These calculated values have been blurred a little, so none is exact.

Checked the approximate r²SCAN+rVV10 unrelaxed interfacial cleavage energy for monolayer SnS on Ta2Se and got about 0.36 J/m².
Applied to interstitial Fe diffusion in zinc-blende AsGa (F4̄3m, #216, singly positive, unpaired electrons: 3) (remark: The search reached its limit of time before it had tried every likely hop, so a lower path is likelier than usual), approximate r2SCAN meta-GGA gives the 3D migration barrier as 0.2 eV.
The predicted free energy of grain boundary segregation for Hf in Pd at 900 K, using approximate r2SCAN meta-GGA, is about -0.1 eV.
According to approximate HSE06 hybrid DFT, the E_bind ((Ba_Hf–Lu_Hf)⁻ from Ba_Hf⁰ + Lu_Hf⁻, positive means attraction) for a Ba_Hf-Lu_Hf pair in monoclinic HfO₂ (P2₁/c, #14) (remark: the host may rearrange around Ba_Hf–Lu_Hf(-1); the host may rearrange around Ba_Hf(0)) equals about 0.31 eV.
